| Crystal | Symmetry | System | Theory | Remark | Result |
|---|---|---|---|---|---|
| amorphous ZrO2–crystalline Ni3Ir interface, interfacial oxygen 2 nm⁻² | - | - | ML-DFT-r2SCAN | a learned potential made the glass; this method failed a lab check | effective workfunction Φ_eff 4.96 eV |
| largely disordered Y3Mg on amorphous SiO2 | - | - | ML-DFT-r2SCAN | a learned potential made the glass | W_sep (unrelaxed) 3.70 J m⁻² |
| ScCu2Ga/SiGe (001) | - | - | ML-r2SCAN with HSE06 band edges | this method failed a lab check | n-type Schottky barrier 0.31 eV |
| Th5Al2Zn8GaSe14 | P4/mmm | - | ML-DFT-r2SCAN | - | estimated E_gap 0.00 eV |
| graphite/1L TiS3 contact | - | - | ML-r2SCAN+rVV10 | - | Wad (unrelaxed) 0.33 J m⁻² |
| LaIr5 on InAlP2(001) | - | - | ML-DFT-r2SCAN | - | interfacial energy σ -0.83 J m⁻² |
| orthorhombic V2Rh3AgO12 | Cmm2, orthorhombic | - | ML-r2SCAN+U | - | K0 169 GPa |
| glassy 47.5Bi2O3·19.2Al2O3·33.3ZrO2 | - | - | ML-r2SCAN with HSE06's shift | a learned potential made the glass; this method failed a lab check | estimated Tauc optical gap 3.47 eV |
| glassy Ge21Sb24Te25Se30 | - | - | ML-r2SCAN+rVV10 | a learned potential made the glass | ΔEf -0.06 eV per atom |
| Cs2S3 (010)/Ag2BaSnS4 (001) heterojunction | - | - | ML-r2SCAN+rVV10 with HSE06 band edges | - | band offset VBM(Cs2S3) − VBM(Ag2BaSnS4) -0.13 eV |
| Cu (110)/1L MoS2 contact | - | - | ML-r2SCAN+rVV10 | - | Wad (unrelaxed) 1.13 J m⁻² |
| largely disordered Ta3Mg on amorphous Al2O3 with 4.5 O/nm² between them | - | - | ML-DFT-r2SCAN | a learned potential made the glass; this method failed a lab check | effective workfunction Φ_eff 3.65 eV |
| β-In0.5Ga1.5O3/β-Al0.25Ga1.75O3 on β-Al0.5Ga1.5O3(001) | - | - | an ML model of a dielectric-dependent hybrid with spin–orbit coupling | this method failed a lab check | band offset VBM(β-In0.5Ga1.5O3) − VBM(β-Al0.25Ga1.75O3) 0.18 eV |
| orthorhombic NiSO3 | Pnma, orthorhombic | - | ML-r2SCAN+U and HSE06 | - | optical dielectric constant 3.69 |
| monoclinic NiSrP4O12 | C2/c, monoclinic | - | ML-DFT-HSE06 | - | optical dielectric constant 2.51 |
| orthorhombic Cu2Rb2TeS | Pmmn, orthorhombic | copper–tellurium anti-site defect pair, charge: 0 | ML-r2SCAN+rVV10 | - | formation energy of a pair of neighbouring anti-site defects 2.90 eV |
| tetragonal Pb2Mg3Ca2 | P4_2/mcm, tetragonal | - | ML-DFT-r2SCAN | - | estimated E_gap 0.00 eV |
| monoclinic Al2CoSe3Te | Cm, monoclinic | - | ML-DFT-r2SCAN | - | K0 36.6 GPa |
| glassy Si28As29Te25S18 | - | - | ML-r2SCAN+rVV10 | a learned potential made the glass | Young's modulus 22.6 GPa |
| (210) cubic Th2La2O7 surface | Fd-3m, cubic | from the bulk band edges | ML-DFT-HSE06 | - | VBM depth below vacuum 5.47 eV |
| ScGaS3 | Pnma | - | ML-r2SCAN+rVV10 | - | estimated E_gap 2.33 eV |
| glassy 62SiO2·38ZnO | - | - | ML-r2SCAN+rVV10 | a learned potential made the glass | ΔEf -2.54 eV per atom |
| triclinic WInMg2O6 | P1, triclinic | - | ML-r2SCAN+U | - | K0 170 GPa |
| Y3Sc7O14 | Cm | - | ML-DFT-r2SCAN | - | resistivity ρ at 300 K 58 micro-ohm cm |